Estimated by a model fitted to DFT

Within estimated HSE06, O on N's site next to interstitial Mn in β-Si3N4 is found to have a binding energy associated with O_N(-3) + Mn_i(0) → O_N–Mn_i(-3) of 1.55 eV.
Within ML-estimated HSE06, vacancy-assisted Ni on Ca sites (with V_Ca) in the -2 charge state in CaF2 in Fm-3m (fluorite-type) is found to have a kinetic barrier to long-range diffusion of 1.86 eV.